Ca/c-BN(001) stack
functional: ML-r²SCAN with HSE06 band edges
remark: this method failed a lab check
n-type SBH: 3.33 eV

LaC2/Ge(001) stack
functional: ML-r²SCAN with HSE06 band edges
remark: this method failed a lab check
n-type SBH: 0.34 eV

ScRu/3C-SiC(001) stack
functional: ML-r²SCAN with HSE06 band edges
remark: this method failed a lab check
n-type SBH: 0.39 eV

TiCr2/CdZnTe2(001) stack
functional: ML-r²SCAN with HSE06 band edges
remark: this method failed a lab check
n-type SBH: 0.76 eV

GdB6/Si(001) stack, with segregated Mo
functional: ML-r²SCAN with HSE06 band edges
remark: this method failed a lab check; 4f levels left out
n-type SBH: 0.40 eV

ScAl3/Si(001) stack, with segregated B
functional: ML-r²SCAN with HSE06 band edges
remark: this method failed a lab check
n-type SBH: 0.30 eV

Ag3Sn/Si(111) stack, with segregated Ba
functional: ML-r²SCAN with HSE06 band edges
remark: this method failed a lab check
n-type SBH: 0.60 eV

ScRh3/Si(110) stack, with segregated Te
functional: ML-r²SCAN with HSE06 band edges
remark: this method failed a lab check
n-type SBH: 0.41 eV

Co2P/InAlAs2(110) stack
functional: ML-r²SCAN with HSE06 band edges
remark: this method failed a lab check
n-type SBH: 0.46 eV

Ta2Ni on AlGaN2(10-10)
functional: ML-r²SCAN with HSE06 band edges
remark: this method failed a lab check
n-type SBH: 1.54 eV

PtZn/GaAs(001) stack
functional: ML-r²SCAN with HSE06 band edges
remark: this method failed a lab check
n-type SBH: 0.63 eV

HfAl3/Si(001) stack
functional: ML-r²SCAN with HSE06 band edges
remark: this method failed a lab check
n-type SBH: 0.28 eV

Nb3In on Si(001)
functional: ML-r²SCAN with HSE06 band edges
remark: this method failed a lab check
n-type SBH: 0.32 eV

Ta2Ni on H-terminated diamond(110)
functional: ML-r²SCAN with HSE06 band edges
remark: this method failed a lab check
n-type SBH: 4.75 eV

PdIn/Ge(111) stack
functional: ML-r²SCAN with HSE06 band edges
remark: this method failed a lab check
n-type SBH: 0.66 eV

CoSi2/β-Ga2O3(010) stack
functional: ML-r²SCAN with HSE06 band edges
remark: this method failed a lab check
n-type SBH: 0.39 eV

PtSn2 on F-terminated diamond(111)
functional: ML-r²SCAN with HSE06 band edges
remark: this method failed a lab check
n-type SBH: 0.85 eV

OsB2/diamond(001) stack
functional: ML-r²SCAN with HSE06 band edges
remark: this method failed a lab check
n-type SBH: 4.66 eV

Co2Si/Si(001) stack, with segregated Zr
functional: ML-r²SCAN with HSE06 band edges
remark: this method failed a lab check
n-type SBH: 0.45 eV

HfGa3/6H-SiC(000-1) stack
functional: ML-r²SCAN with HSE06 band edges
remark: this method failed a lab check
n-type SBH: 1.64 eV

PtSn4/diamond(001) stack
functional: ML-r²SCAN with HSE06 band edges
remark: this method failed a lab check
n-type SBH: 4.59 eV

Ru2B3/AlN(000-1) stack
functional: ML-r²SCAN with HSE06 band edges
remark: this method failed a lab check
n-type SBH: 2.10 eV

Nb4N5 on O-terminated diamond(111)
functional: ML-r²SCAN with HSE06 band edges
remark: this method failed a lab check
n-type SBH: 3.45 eV

LaPb3/Si(110) stack, with segregated In
functional: ML-r²SCAN with HSE06 band edges
remark: this method failed a lab check
n-type SBH: 0.62 eV

Zr2Ni/InAs(001) stack
functional: ML-r²SCAN with HSE06 band edges
remark: this method failed a lab check
n-type SBH: -0.43 eV

Pd3B/AlN(000-1) stack
functional: ML-r²SCAN with HSE06 band edges
remark: this method failed a lab check
n-type SBH: 2.54 eV

TaRh3/β-Ga2O3(-201) stack
functional: ML-r²SCAN with HSE06 band edges
remark: this method failed a lab check
n-type SBH: 0.33 eV

YAu/AlN(10-10) stack
functional: ML-r²SCAN with HSE06 band edges
remark: this method failed a lab check
n-type SBH: 2.58 eV

RhSn2/Si(111) stack
functional: ML-r²SCAN with HSE06 band edges
remark: this method failed a lab check
n-type SBH: 0.66 eV

Hf3Si2 on AlGaN2(000-1)
functional: ML-r²SCAN with HSE06 band edges
remark: this method failed a lab check
n-type SBH: 1.66 eV

PdGa5/CdS(0001) stack
functional: ML-r²SCAN with HSE06 band edges
remark: this method failed a lab check
n-type SBH: 0.17 eV

BaSi/BAs(001) stack
functional: ML-r²SCAN with HSE06 band edges
remark: this method failed a lab check
n-type SBH: 1.29 eV